Machine-learning estimates, not calculations

| compound | theory | remark | work of separation per unit area [J/m2] |
|---|---|---|---|
| tetragonal niobium phosphide (001)/rhombohedral cadmium chloride (0001) junction | estimated r2SCAN+rVV10 | this method failed a lab check: work of separation | 1.7 |
| Ccce AuSn4(110) on Pm-3m KTaO3(110) | estimated r2SCAN+rVV10 | this method failed a lab check: work of separation | 0.6 |